These calculated values have been blurred a little, so none is exact.

[approximate r2SCAN] The E$_{seg}$ (relative to bulk In$_{0.5}$Al$_{0.5}$As) for the copper interstitial at the interface between In$_{0.5}$Al$_{0.5}$As and the In$_{0.5}$Ga$_{0.5}$As(001) substrate (impurity sheet density 0.72×10¹⁴ cm⁻²) is about -0.07 eV.
The value we adopt for the approximate r2SCAN E$_{seg}$ (relative to bulk GaAs) of the Ge-on-Al or Ge-on-Ga substitutional defect at the interface of Al$_{0.25}$Ga$_{0.75}$As on (001) GaAs (impurity sheet density 0.78×10¹⁴ cm⁻²) is 0.04 eV.
Modelling the fluorine interstitial at the interface between In$_{0.25}$Ga$_{0.75}$As and the GaAs(001) substrate (impurity sheet density 1.56×10¹⁴ cm⁻²) with approximate r2SCAN, one finds that the partition energy E$_{part}$ (in In$_{0.25}$Ga$_{0.75}$As − in GaAs) is about -0.17 eV.
If approximate r2SCAN with HSE06 band edges is used for NiSi$_2$ on c-BN(110) (remark: this method failed its lab check), the resulting hole Schottky barrier is 3.90 eV.
Density functional theory with approximate HSE06 puts the energy of the highest saddle point for an impurity jump for v$_\text{N}$-mediated O$_\text{N}$ diffusion in β-trisilicon tetranitride (charge state +2) (remark: At the highest saddle the closed shell isn't the lowest electronic state) at about 4.48 eV.
If you need the metastable (+2/+1) defect level below the bottom of the conduction band for Cl$_\text{Te}$-H$_\text{i}$ in zinc telluride (#216), approximate HSE06 gives about 1.6 eV.
In this work, the binding energy E$_b$ (Mg$_\text{Hf}$ (q = +1) + Ta$_\text{Hf}$ (q = +1) → (Mg$_\text{Hf}$–Ta$_\text{Hf}$) (q = +2), positive = bound) for Mg$_\text{Hf}$-Ta$_\text{Hf}$ in hafnium zirconate (#7, ordered alloy structure) (remark: the host may rearrange around Mg_Hf–Ta_Hf(+2); the host may rearrange around Mg_Hf(+1); a lower state of Mg_Hf(+1) may be missing) at the approximate HSE06 level is 0.3 eV.
Method: approximate r2SCAN+rVV10 with HSE06 band edges; property: hole barrier from GaSe into AlNbO$_4$; structure: P-6m2 GaSe(0001) on C2/m AlNbO4(20-1); value: about 1.51 eV.
